1. Sr2GaTiS5 in Cmc21: ML-DFT (r2SCAN) (remark: without LO-TO splitting) maximum zone-center phonon frequency (no LO-TO splitting) 400 1/cm
2. NaSiON in P-1: ML-DFT (r2SCAN) static k value 7.0
3. K4Zr5O12 in P-3m1: ML-r2SCAN+rVV10 rigidity modulus 62 GPa
4. amorphous Si97La3 oxynitride with 8% N: ML-DFT (r2SCAN) (remark: a learned potential made the glass) E_form -2.75 eV/atom
5. Sr3Be4Cd2Hg3S12 in I-42m, (001) surface, from the bulk band edges: ML-hybrid DFT (HSE06) VBM depth below vacuum 6.10 eV
6. Co2 O9 Sr3 in P1, No. 1: ML-r2SCAN+U electron effective mass 13.0 m_0
7. S1 Se3 Sn4 in Pm, No. 6: ML-r2SCAN+rVV10 (remark: without LO-TO splitting) maximum zone-center phonon frequency (no LO-TO splitting) 251 1/cm
8. Zn2FeS3 in P-1: ML-r2SCAN, quasi-harmonic to first order r²SCAN orientation-averaged coefficient of linear thermal expansion at 300 K 7.2 10⁻⁶/K
9. (001)-oriented Be3 P4 Zn3 surface in Pmm2, No. 25: ML-DFT (r2SCAN) surface energy 0.54 J/m2
10. Ca1 O4 Tm2 in Fd-3m, No. 227: ML-r2SCAN+rVV10 K_0 135 GPa
11. O5 Si1 Ti2 in I41/amd, No. 141: ML-r2SCAN+U (remark: without LO-TO splitting) maximum zone-center phonon frequency (no LO-TO splitting) 970 1/cm
12. (010)-oriented Ge2 H6 Ni1 O6 surface in P21/c, No. 14, from the bulk band edges: ML-hybrid DFT (HSE06) VBM depth below vacuum 6.51 eV
13. Ca1 F3 La1 O4 W1 in Cc, No. 9, neutral tungsten vacancy defect, μ_W at the W-rich limit: ML-r2SCAN+rVV10 E_form 14.42 eV
14. non-crystalline Ge-Se-Ga (39 at.% Se and 9 at.% Ga, balance Ge): ML-hybrid DFT (HSE06) (remark: a learned potential made the glass) estimated energy gap excluding band tails 1.69 eV
15. hexagonal Na3P(0001)/orthorhombic CaZrO3(001): ML-r2SCAN+rVV10 with HSE06 band edges band offset VBM(Na3P) − VBM(CaZrO3) 3.13 eV
16. Sr2CoMoO6 in P-1: ML-DFT (r2SCAN) high-frequency dielectric constant ε_∞ (r2SCAN) 5.91